Machine-learning estimates for possibly hypothetical materials

formula  space group  case  theory  result
Mg3N2  I4/m  -  ML-r2SCAN  bulk modulus B 112 GPa
Ti  P63/mmc  dilute Bi impurity  ML-r2SCAN  enthalpy of solution from the pure element -0.36 eV
GeI2  P21/c  -  ML-r²SCAN+rVV10 and HSE06  electronic part of the relative permittivity (ε_el) 6.40
C8CoGe4Y  I4/mcm  -  ML-r2SCAN  modulus of elasticity in shear 86 GPa